Machine-learning estimates, not calculations

β-Si3N4, nearest-neighbour pair of Y occupying one Si site and the Zr-on-Si substitution by surrogate HSE06 => binding energy at E_F = mid-gap 0.04 eV
silicon, Ag on Si's site next to a vacancy of Si by estimated HSE06 => neutral-state association energy 3.02 eV
monoclinic ZrO2, Cl on O's site next to Mo on Zr's site by estimated HSE06 => pair binding energy (Cl_O(-1) + Mo_Zr(-1) → Cl_O–Mo_Zr(-2)) 0.87 eV
monoclinic HfO2, interstitial Si atoms, q = 0 by ML-r2SCAN => energy barrier for diffusion (excluding formation) 2.43 eV
β-Ga2O3, Na_i-O_i pair by surrogate HSE06 (remark: shallow levels aren't counted) => distance of the +1/-1 level below the conduction band 1.52 eV
wurtzite AlN, first-neighbour pair formed by an extra H atom between lattice sites and one Ga atom in place of a host Al atom by estimated HSE06 => energy gain upon Ga_Al(0) + H_i(-1) → Ga_Al–H_i(-1) 0.06 eV
SiC (F-43m), Zr(Si) diffusing via V(Si) in the +4 charge state, 3C by surrogate r2SCAN => kinetic barrier to long-range diffusion 4.51 eV
HfSiO4 (I41/amd), V_Hf defect directly beside Al occupying one Si site by ML-estimated HSE06 => defect-pair binding energy for Al_Si(-1) + v_Hf(+1) → Al_Si–v_Hf(0) 0.85 eV
CaF2 (Fm-3m), N_F-N_F complex by ML-estimated HSE06 (remark: shallow levels aren't counted) => thermodynamic charge transition level (+3/+2) from the valence band 1.47 eV
α-quartz SiO2 (P3221), 1NN complex of C at a site normally held by Si with K substituting for Si by ML-predicted HSE06 => binding energy for C_Si(0) + K_Si(+1) → C_Si–K_Si(+1) 2.03 eV
wurtzite ZnO, I at an O site paired with a N atom occupying an O site by ML-predicted HSE06 => stabilization energy of the pair in I_O(+1) + N_O(+1) → I_O–N_O(+2) 0.47 eV
diamond-cubic Ge (Fd-3m), In on Ge's site next to interstitial Co by ML-HSE06 => binding energy associated with In_Ge(-1) + Co_i(+1) → In_Ge–Co_i(0) 0.38 eV
zinc-blende GaAs, P substituting for As as a nearest neighbour of one Hf atom in place of a host Ga atom by estimated HSE06 => binding energy evaluated at the valence band's top 0.04 eV
Hf0.5Zr0.5O2 in hafnia's polar orthorhombic form, with Hf and Zr in alternate (001) planes, diffusing Si interstitials [0] by surrogate r2SCAN => rate-limiting migration barrier 1.19 eV
α-Al2O3, complex of an interstitial Ni atom and one N atom in place of a host O atom at nearest-neighbour separation by estimated HSE06 => binding energy associated with N_O(-1) + Ni_i(0) → N_O–Ni_i(-1) 0.43 eV
C (Fd-3m), Br migration by the interstitial mechanism, diamond-cubic, charge +3 by ML-predicted HSE06 => migration enthalpy 5.11 eV